Learned estimates of DFT results for materials that may not exist

According to an ML model of a dielectric-dependent hybrid+SOC, the KTa0.5Nb0.5O3–Y0.5Bi0.5ScO3 heterointerface, (001) orientation, at the in-plane lattice constant of PbSnO3 (remark: this method failed a lab check) has an E_v(KTa0.5Nb0.5O3) - E_v(Y0.5Bi0.5ScO3) of -0.53 eV.

According to ML-DFT-r2SCAN, the PtSn/InP(110) interface has an interface energy of 0.72 J/m².

According to ML-DFT-r2SCAN, Tb2SiAg2As in P3m1 has a K_0 of 89 GPa.

At the ML-DFT-r2SCAN level, NaLiCaCl4 in Pnma shows an estimated bandgap of 6.16 eV.

At the ML-r²SCAN+rVV10 with HSE06 band edges level, Pnma SrHfO3(010) deposited on C2/m Ga2O3(100) shows an E_v(SrHfO3) - E_v(Ga2O3) of 0.21 eV.

According to ML-DFT-r2SCAN, KLiBeF4 in P63 has a formation enthalpy of -3.35 eV atom⁻¹.

At the ML-DFT-r2SCAN level, the La2Fe2Ge2C (20-1) surface in C2/m shows an E_vac − E_F of 3.25 eV.

According to ML-r²SCAN+rVV10, amorphous Ta0.85Ca0.15O2.275 (remark: a learned potential made the glass) has a Young's modulus of 87 GPa.

According to ML-r²SCAN+rVV10 with HSE06 band edges, a Ba substitutional on K (Ba(K)) in KLaRuH6 in F-43m (remark: further charges may be stable) has a charge-state transition level (1+/0) referenced to the VBM of 3.45 eV.

According to ML-r²SCAN with HSE06 band edges, the YCo5/4H-SiC(0001) interface (remark: this method failed a lab check) has an electron barrier height of 1.35 eV.

According to ML-r²SCAN+rVV10, Cu8As3Se in Cm has a K_0 of 97 GPa.

At the ML model of a dielectric-dependent hybrid+SOC level, the PbHfO3–NaSbO3 heterointerface, (001) orientation, at the in-plane lattice constant of PrScO3 (remark: this method failed a lab check) shows an E_v(PbHfO3) - E_v(NaSbO3) of 1.34 eV.

According to ML-r²SCAN+rVV10, Cs3RhCl6 in C2/m has an average electron effective mass of 2.14 m₀.

At the ML-DFT-r2SCAN level, K3Cu3P2 in R-3m shows an ε_∞ of 6.61.

At the ML-r²SCAN+rVV10 with HSE06 band edges level, Im-3m Li(110) on top of P41212 SiO2(100) (remark: this method failed a lab check) shows an electron barrier height of 1.72 eV.

At the ML-DFT-r2SCAN level, amorphous SiO2/HfO2 with an oxide layer of 75% Mg and 25% Th (remark: a learned potential made the glass; this method failed a lab check; the HfO2 is largely crystalline) shows a shift in threshold voltage of -0.344 V.

At the ML-DFT-r2SCAN level, amorphous Nb0.95Si0.05O2.475 (remark: a learned potential made the glass) shows an ε_s of 22.6.

At the ML-r²SCAN+rVV10 level, the CrGa3Fe2Se9 (001) surface in Pnma shows an ionization energy of 5.63 eV.

At the ML-r²SCAN+rVV10 level, the YScTe3 (210) surface in Pnma (from the bulk band edges) shows an ionization energy of 5.06 eV.

According to ML-RPBE, the (100) surface of HfSb in P213 has a RPBE ΔE_ads(*S) of -2.15 eV.

At the ML-r²SCAN+rVV10 with HSE06 band edges level, Al(001) on SrF2(111) (fluorite structure) shows an electron barrier height of 2.70 eV.

At the ML-DFT-r2SCAN level, Y5LaP6 in C2/m shows a ħω_p of 1.37 eV.

At the ML-r²SCAN+rVV10 with HSE06 band edges level, Pnma GdScO3(110) deposited on P-421m AgYTe2(001) (remark: 4f levels left out) shows an E_v(GdScO3) - E_v(AgYTe2) of -2.92 eV.

According to ML-G0W0 with spin-orbit coupling, Ca2NiTeO6 in Cmm2 has an estimated bandgap of 4.08 eV.

At the ML-r²SCAN+rVV10 level, C12H8BrFS in Cc shows a hole mass of 7.7 m₀.

According to ML-DFT-r2SCAN, Cu2Al2In in Cmmm has a ħω_p of 7.05 eV.

According to ML-DFT-r2SCAN, Y2CuAl5 in Pbam has a shear modulus G of 65 GPa.

At the ML-DFT-r2SCAN level, Dy6Ho22In12Si26Ni9 in Cmmm shows a shear modulus G of 60 GPa.

At the ML-DFT-r2SCAN level, SmMg2H7 in P41212 shows an average electron effective mass of 1.26 m₀.

At the ML-DFT-r2SCAN level, TlPbZrTaO6 in R3m shows a shear modulus G of 65 GPa.

At the ML-DFT-r2SCAN level, the dilute limit of Hf doping in palladium shows a solution energy relative to the elemental solute of -3.78 eV.

According to ML-DD-RSH-CAM, a Ta-site vacancy (V(Ta)) in Li2TaSbO6 in R3 (remark: further charges may be stable) has a charge-state transition level (0/1-) referenced to the VBM of 3.29 eV.